Surrogate-model predictions

The hydrogen interstitial paired with the cobalt interstitial in wurtzite GaN [P6_3mc] was studied in ML-hybrid DFT (HSE06), where its binding energy of the complex (energy cost of separating the pair) for n-type limit, EF = Ec equals 1.14 eV.

Sb on Si's site next to Sc on Si's site in zinc-blende SiGe [F-43m] (an ordered alloy) was studied in ML-hybrid DFT (HSE06), where its binding energy of the complex (energy cost of separating the pair) for p-type limit, EF = Ev equals 0.22 eV.

Se on O's site next to interstitial F in bixbyite In2O3 [Ia-3] was studied in ML-hybrid DFT (HSE06), where its binding energy of the complex (energy cost of separating the pair) for (Se_O–F_i)^{+5} from Se_O^{+4} + F_i^{+1} equals 2.09 eV.

The lithium interstitial paired with nitrogen at a substitutional site in diamond-cubic Ge was studied in surrogate hybrid DFT (HSE06), where its binding energy of the complex (energy cost of separating the pair) for (N_Ge–Li_i)^{0} from N_Ge^{-1} + Li_i^{+1} equals 0.98 eV.

The chlorine interstitial paired with substitutional iron on the gallium site in cubic GaAs was studied in ML-estimated hybrid DFT (HSE06), where its binding energy of the complex (energy cost of separating the pair) for (Fe_Ga–Cl_i)^{+1} from Fe_Ga^{0} + Cl_i^{+1} equals 0.45 eV.

Within estimated hybrid DFT (HSE06), substitutional niobium on the zinc site paired with substitutional arsenic on the zinc site in B4 ZnO is found to have a binding energy of the complex (energy cost of separating the pair) for neutral defects of -0.12 eV.

Substitutional niobium on the tungsten site paired with substitutional sodium on the tungsten site in 2H-WS2 was studied in surrogate hybrid DFT (HSE06), where its binding energy of the complex (energy cost of separating the pair) for (Na_W–Nb_W)^{0} from Na_W^{-1} + Nb_W^{-1} + 2 h⁺ equals 0.29 eV.

Within ML-predicted hybrid DFT (HSE06), the chlorine interstitial paired with substitutional tin on the boron site in hexagonal BN is found to have a binding energy of the complex (energy cost of separating the pair) for neutral defects of 2.71 eV.

As on In's site next to interstitial P in zinc-blende InP [F-43m] was studied in estimated hybrid DFT (HSE06), where its binding energy of the complex (energy cost of separating the pair) for (As_In–P_i)^{+2} from As_In^{+1} + P_i^{+1} equals 0.75 eV.

Within estimated hybrid DFT (HSE06), Al on C's site next to In on C's site in C [Fd-3m] is found to have a binding energy of the complex (energy cost of separating the pair) for (Al_C–In_C)^{+1} from Al_C^{0} + In_C^{+1} of 4.33 eV.

The vanadium interstitial paired with the hydrogen interstitial in rhombohedral perovskite LaAlO3 was studied in surrogate hybrid DFT (HSE06), where its binding energy of the complex (energy cost of separating the pair) for (H_i–vanadium_i)^{0} from H_i^{-1} + vanadium_i^{+1} equals 1.08 eV.

The nickel interstitial paired with substitutional zinc on the gallium site in CuAu-I ordered InGaAs2 (alloy with ordered site occupancy) was studied in ML-hybrid DFT (HSE06), where its binding energy of the complex (energy cost of separating the pair) for (Zn_Ga–Ni_i)^{-1} from Zn_Ga^{-1} + Ni_i^{0} equals 0.19 eV.

Within ML-estimated hybrid DFT (HSE06), the lithium interstitial paired with the potassium interstitial in cubic GaP is found to have a binding energy of the complex (energy cost of separating the pair) for neutral defects of -0.1 eV.

Li on Ce's site next to interstitial C in ceria (CeO2) [Fm-3m] was studied in surrogate hybrid DFT (HSE06), where its binding energy of the complex (energy cost of separating the pair) for neutral defects equals 6.57 eV.

Within ML-predicted hybrid DFT (HSE06), Cu on Mg's site next to In on Mg's site in MgO [Fm-3m] is found to have a binding energy of the complex (energy cost of separating the pair) for (Cu_Mg–In_Mg)^{-1} from Cu_Mg^{-1} + In_Mg^{0} of 0.24 eV.

Substitutional gallium on the molybdenum site paired with substitutional copper on the molybdenum site in 2H-MoS2 was studied in estimated hybrid DFT (HSE06), where its binding energy of the complex (energy cost of separating the pair) for (Cu_Mo–Ga_Mo)^{-3} from Cu_Mo^{-1} + Ga_Mo^{-2} equals 0 eV.

The sodium interstitial paired with the chromium interstitial in 4H-SiC [P6_3mc] was studied in ML-estimated hybrid DFT (HSE06), where its binding energy of the complex (energy cost of separating the pair) for (Cr_i–Na_i)^{+3} from Cr_i^{+2} + Na_i^{+1} equals -0.61 eV.

Within ML-predicted hybrid DFT (HSE06), the cobalt interstitial paired with substitutional potassium on the zirconium site in baddeleyite (ZrO2) is found to have a binding energy of the complex (energy cost of separating the pair) for (K_Zr–Co_i)^{-3} from K_Zr^{-3} + Co_i^{0} of 0.47 eV.

Be on Hf's site next to interstitial C in HfO2 [Pca21] was studied in ML-estimated hybrid DFT (HSE06), where its binding energy of the complex (energy cost of separating the pair) for EF = Ev + Eg/2 equals 4.07 eV.

Within ML-predicted hybrid DFT (HSE06), a zirconium vacancy paired with substitutional strontium on the hafnium site in HfZrO4 [Pc] (alloy with ordered site occupancy) is found to have a binding energy of the complex (energy cost of separating the pair) for Fermi level at the host's own trapped hole's level of 1.21 eV.

Interstitial Li next to interstitial O in alpha-quartz SiO2 [P3221] was studied in estimated hybrid DFT (HSE06), where its binding energy of the complex (energy cost of separating the pair) for (Li_i–O_i)^{-1} from Li_i^{+1} + O_i^{-2} equals 3.05 eV.

Within ML-predicted hybrid DFT (HSE06), the hydrogen interstitial paired with the iron interstitial in zinc-blende AlAs [F-43m] is found to have a binding energy of the complex (energy cost of separating the pair) for (Fe_i–H_i)^{0} from Fe_i^{+1} + H_i^{-1} of 1 eV.

The cobalt interstitial paired with the chlorine interstitial in wurtzite AlN was studied in ML-hybrid DFT (HSE06), where its binding energy of the complex (energy cost of separating the pair) for (Cl_i–Co_i)^{-2} from Cl_i^{-1} + Co_i^{-1} equals 0.41 eV.

Within estimated hybrid DFT (HSE06), substitutional phosphorus on the zinc site paired with substitutional aluminum on the zinc site in InGaZnO4 [P2/m] (alloy with ordered site occupancy) is found to have a binding energy of the complex (energy cost of separating the pair) for (Al_Zn–P_Zn)^{+4} from Al_Zn^{+1} + P_Zn^{+3} of -0.82 eV.

Within surrogate hybrid DFT (HSE06), the sodium interstitial paired with substitutional lutetium on the gallium site in β-Ga2O3 is found to have a binding energy of the complex (energy cost of separating the pair) for EF = Ev + Eg/2 of 0.07 eV.

Substitutional zirconium on the zinc site paired with substitutional strontium on the zinc site in cubic ZnSe was studied in ML-predicted hybrid DFT (HSE06), where its binding energy of the complex (energy cost of separating the pair) for EF = Ev + Eg/2 equals 0.11 eV.

A vacancy paired with silver at a substitutional site in diamond cubic Si [Fd-3m] was studied in ML-hybrid DFT (HSE06), where its binding energy of the complex (energy cost of separating the pair) for neutral defects equals 3.02 eV.

Substitutional germanium on the tin site paired with substitutional fluorine on the oxygen site in rutile SnO2 was studied in estimated hybrid DFT (HSE06), where its binding energy of the complex (energy cost of separating the pair) for (F_O–Ge_Sn)^{+1} from F_O^{+1} + Ge_Sn^{0} equals 0.16 eV.

Substitutional titanium on the scandium site paired with substitutional silicon on the scandium site in cubic Sc2O3 was studied in ML-predicted hybrid DFT (HSE06), where its binding energy of the complex (energy cost of separating the pair) for (Si_Sc–Ti_Sc)^{+1} from Si_Sc^{+1} + Ti_Sc^{0} equals 0.21 eV.

Mo on Ti's site next to interstitial Mn in tetragonal SrTiO3 [I4/mcm] was studied in ML-estimated hybrid DFT (HSE06), where its binding energy of the complex (energy cost of separating the pair) for neutral defects equals 0.2 eV.

Within ML-predicted hybrid DFT (HSE06), substitutional magnesium on the aluminum site paired with substitutional barium on the aluminum site in α-Al2O3 is found to have a binding energy of the complex (energy cost of separating the pair) for (Ba_Al–Mg_Al)^{+1} from Ba_Al^{+1} + Mg_Al^{0} of 1.11 eV.

Within estimated hybrid DFT (HSE06), Hf on Ga's site next to interstitial C in zinc-blende GaSb [F-43m] is found to have a binding energy of the complex (energy cost of separating the pair) for neutral defects of 0.57 eV.